These calculated values have been blurred a little, so none is exact

approximate HSE06 run on monoclinic HfO2, first-neighbour pair formed by Ca substituting for Hf and the V_O defect finished: binding energy for Ca_Hf(-2) + v_O(0) → Ca_Hf–v_O(-2) = -0.02 eV
approximate HSE06 run on corundum (Al2O3), Zn_Al-V_O pair finished: 0/-1 thermodynamic level (from VBM) = 3.64 eV
approximate HSE06 run on 4H-SiC (P63mc), Mg occupying one Si site as a nearest neighbour of one Mg atom in place of a host Si atom (remark: Mg_Si–Mg_Si can rearrange into a lower defect) finished: complex binding energy for total charge 0 = 0.11 eV
approximate HSE06 run on beta-Ga2O3 (C2/m), Zr at a Ga site beside substitutional N on the O sublattice (remark: N_O–Zr_Ga(+5) may not be converged; the host may rearrange around N_O–Zr_Ga(+5)) finished: pair binding energy for a Fermi level at the host's own trapped hole's level = -2.37 eV